Estimated by a model fitted to DFT

orthorhombic YGe₃(001)/hexagonal WC(10-11) interface | estimated r²SCAN+rVV10 | work of separation per unit area: 3.03 J/m^2
trigonal ZrS₂(0001)/trigonal CaMg₂As₂(0001) interface | estimated r²SCAN+rVV10 | work of separation per unit area: 0.52 J/m^2
tetragonal Pd₄S(001)/CsCl-type HoHg(100) interface | estimated r²SCAN+rVV10 | work of separation per unit area: 4.44 J/m^2
Pm-3m Pd3Sn(110) on I41/a ZrGeO4(112) | estimated r²SCAN+rVV10 (remark: this method failed a lab check: work of separation) | work of separation per unit area: 1.46 J/m^2
tetragonal SrGa₄(101)/PbFCl-type LaSF(001) interface | estimated r²SCAN+rVV10 (remark: this method failed a lab check: work of separation) | work of separation per unit area: 0.75 J/m^2
Pna21 MgGeN2(120) on I41/a CaWO4(101) | estimated r²SCAN+rVV10 | work of separation per unit area: 1.24 J/m^2
P63/mmc Os(0001) on Immm CsS(011) | estimated r²SCAN+rVV10 (remark: this method failed a lab check: work of separation) | work of separation per unit area: 0.54 J/m^2
wurtzite-derived Mg₂PN₃(100)/tetragonal La₂Pd₂O₅(110) interface | estimated r²SCAN+rVV10 | work of separation per unit area: 1.47 J/m^2